# Neural-network predictions for known or invented materials (not first-principles results)

trigonal Ga3ZnNaAs2Se2 [P3m1]
functional: ML-r2SCAN
remark: without LO-TO splitting
ω_max(Γ): 280 1/cm

monoclinic Hf5Sn4S18 [C2]
functional: ML-r2SCAN
remark: without LO-TO splitting
ω_max(Γ): 364 1/cm

tetragonal In2BeS4 [I-42m]
functional: ML-r2SCAN
remark: without LO-TO splitting
ω_max(Γ): 529 1/cm

tetragonal Sn2CaSrAs2 [P4mm]
functional: ML-r²SCAN+rVV10
remark: without LO-TO splitting
ω_max(Γ): 220 1/cm

hexagonal NiFrF3 [P6_3/mmc]
functional: ML-r2SCAN
remark: without LO-TO splitting
ω_max(Γ): 460 1/cm

orthorhombic Ga18YCa3B6 [Cmmm]
functional: ML-r2SCAN
remark: without LO-TO splitting
ω_max(Γ): 746 1/cm

CaBiNiO5 [P21/c]
functional: ML-r²SCAN+U
remark: without LO-TO splitting
ω_max(Γ): 707 1/cm

Mn3ZnS2 [I41/a]
functional: ML-r2SCAN
remark: without LO-TO splitting
ω_max(Γ): 332 1/cm

monoclinic Pt5In4Y6Ca5O25 [C2]
functional: ML-r2SCAN
remark: without LO-TO splitting
ω_max(Γ): 660 1/cm

SrLaCuOsO6 [P1]
functional: ML-r2SCAN
remark: without LO-TO splitting
ω_max(Γ): 732 1/cm

C8H16Cl5NbO2 [P-1]
functional: ML-r2SCAN
remark: without LO-TO splitting
ω_max(Γ): 3082 1/cm

monoclinic CoMgF5 [C2/c]
functional: ML-r²SCAN+U
remark: without LO-TO splitting
ω_max(Γ): 641 1/cm

hexagonal Pt2PdTe3 [P6_3/mmc]
functional: ML-r2SCAN
remark: without LO-TO splitting
ω_max(Γ): 181 1/cm

tetragonal Mn2CaGe7N12 [P4/n]
functional: ML-r2SCAN
remark: without LO-TO splitting
ω_max(Γ): 921 1/cm

monoclinic Zn2Eu3Sb4 [C2/m]
functional: ML-r²SCAN+rVV10
remark: without LO-TO splitting
ω_max(Γ): 185 1/cm

monoclinic BaTe4 [P2_1/c]
functional: ML-r2SCAN
remark: without LO-TO splitting
ω_max(Γ): 168 1/cm

K3Cu2NiF9 [C2]
functional: ML-r²SCAN+U
remark: without LO-TO splitting
ω_max(Γ): 527 1/cm

rhombohedral Li2AlH6As [R3]
functional: ML-r2SCAN
remark: without LO-TO splitting
ω_max(Γ): 2310 1/cm

AsSnS [R-3m]
functional: ML-r²SCAN+rVV10
remark: without LO-TO splitting
ω_max(Γ): 298 1/cm

monoclinic SnCaP2 [Cm]
functional: ML-r2SCAN
remark: without LO-TO splitting
ω_max(Γ): 353 1/cm

orthorhombic BeSe [Fdd2]
functional: ML-r2SCAN
remark: without LO-TO splitting
ω_max(Γ): 577 1/cm

monoclinic Ag6SF5 [C2/m]
functional: ML-r2SCAN
remark: without LO-TO splitting
ω_max(Γ): 372 1/cm

tetragonal MnBa3O5 [I4/mcm]
functional: ML-r²SCAN+U
remark: without LO-TO splitting
ω_max(Γ): 754 1/cm

tetragonal PdZn2Mg2S6 [P4_12_12]
functional: ML-r²SCANh
remark: without LO-TO splitting
ω_max(Γ): 383 1/cm

Ba2ScWO6 [R-3m]
functional: ML-r²SCAN+U
remark: without LO-TO splitting
ω_max(Γ): 807 1/cm

HfY3VO8 [Cmcm]
functional: ML-r2SCAN
remark: without LO-TO splitting
ω_max(Γ): 745 1/cm

BaSnSb2S6 [Pmn21]
functional: ML-r²SCAN+rVV10
remark: without LO-TO splitting
ω_max(Γ): 358 1/cm

SnGe [F-43m]
functional: ML-r2SCAN
remark: without LO-TO splitting
ω_max(Γ): 234 1/cm

triclinic Be2Sc3RbS7 [P1]
functional: ML-HSEsol
remark: without LO-TO splitting
ω_max(Γ): 605 1/cm

Li2Ni3SiO6 [C2221]
functional: ML-r2SCAN
remark: without LO-TO splitting
ω_max(Γ): 831 1/cm

monoclinic Ga2MnS4 [C2/c]
functional: ML-r²SCAN+rVV10
remark: without LO-TO splitting
ω_max(Γ): 395 1/cm

tetragonal Fe3(CO3)2(OH)2 [I4/mcm]
functional: ML-r2SCAN
remark: without LO-TO splitting
ω_max(Γ): 3573 1/cm